Calculated results with some random noise added

β-Si3N4, hafnium atom occupying a silicon site next to an extra, interstitial oxygen atom
functional: approximate HSE06
binding energy (positive if they attract) (between neutral defects): 1.19 eV

cubic BN, Na(i) [+1]
functional: approximate HSE06
kinetic barrier to long-range diffusion (in all three dimensions): 1.9 eV